At the ML-r²SCAN level, tetragonal MnCo4 in I4/m, tetragonal shows a plasma energy ħω_p of 5.97 eV. At the ML-r²SCAN level, the (120) surface plane of monoclinic MnFeOTe in P21/m, monoclinic shows an electron work function of 4.40 eV. According to ML-HSE06 with spin–orbit coupling, the Hg0.4375Mg0.5625S0.375Se0.625/InxAl1−xAs (x = 0.5) interface, strained to InAs (110) (remark: this method failed a lab check) has a barrier height for holes going from the first layer to the second layer of -0.89 eV. According to ML-r²SCAN, tetragonal Mg3Hf12Ti in P4/mmm, tetragonal has an estimated band-gap energy of 0.00 eV. According to ML-HSE, the point defect S_{Cl} in orthorhombic calcium chloride (CaCl2) in Pnnm, orthorhombic (remark: further charges may be stable) has an ε(+/0) − Ev of 1.94 eV. According to ML-HSE06 with spin–orbit coupling, the AlxGa1−xSb (x = 0.8125)/AlxGa1−xSb (x = 0.5) interface, strained to GaAs (001) (remark: this method failed a lab check) has a barrier height for holes going from the first layer to the second layer of -0.14 eV. At the ML-r²SCAN with HSE06 band edges level, S on F's site in ScIrF6 in R-3 (remark: further charges may be stable) shows an acceptor ionization energy (0/−) of 2.69 eV. At the ML-r²SCAN level, Sc on top of c-BN (001) shows a γ_int of 0.18 J m-2.